crystal	symmetry	method	result
Au2BiSb	R-3m	ML-r2SCAN+rVV10	atomic volume 23 Å³ per atom
Li3Cu2O4	Cmcm	ML-r2SCAN	estimated slope of the minimum direct gap vs. ln(V/V0) 0.4 eV
Ba2Ta2O7	Fd-3m	ML-r2SCAN+rVV10	Young's modulus 246 GPa
CuZn2InS4	I-42m	ML-r2SCAN	bulk/shear modulus ratio 2.3
La2Zn5Fe	Cmcm	ML-r2SCAN	reflectance at 450 nm 58 %
Ni(TlF4)F	C2/c	ML-r2SCAN+U	E(VB) − E(VB−1) in the spin channel of the valence-band maximum 0.06 eV
Mo4Co	I4/m	ML-r2SCAN	relative change in magnetic moment per unit volumetric strain, (dM/M)/(dV/V) 2.2
Mg3GaN3	P63/m	ML-r2SCAN+SOC	spin-splitting coefficient α for conduction electrons 0.000 eV Å
Sr2PbUF8	Pmmm	ML-r2SCAN	mass per unit volume 6.5 g/cm3
KAlZnO3	Cmcm	ML-r2SCAN	density of states effective mass of holes 5 mₑ
rutile RuO2(110)/tetragonal Ti2N(111) junction	-	ML-r2SCAN+rVV10	ΔΦ (RuO2 relative to Ti2N) 1.2 eV
ZnB2S4O16	I-42d	ML-r2SCAN+rVV10	bulk/shear modulus ratio 1.6
La2Mg7Ga	P-4m2	ML-r2SCAN	lowest volume plasmon energy Ep 11 eV
Ge2SiS6	Pna2_1	ML-r2SCAN+rVV10 and r2SCAN	largest piezoelectric energy harvesting (PEH) figure of merit 0.4 GPa
Pd8PtHf2	C2/m	ML-r2SCAN	interconnect figure of merit ρλ 16 ×10⁻¹⁶ Ω m²
Zr2Ta2Ti6V4Mo	P3	ML-r2SCAN	cohesion energy calculated with SO coupling 5.2 eV per atom